Surrogate-model predictions for real and hypothetical materials (not simulated directly):

Calculations on intermetallic HfRuRh6 (P-4m2, tetragonal) with ML-r2SCAN yield a lowest plasmon energy of 9.8 eV. With ML-r2SCAN, we obtain for intermetallic ScWRh6 (P4/mmm, tetragonal) a lowest plasmon energy of 10.0 eV.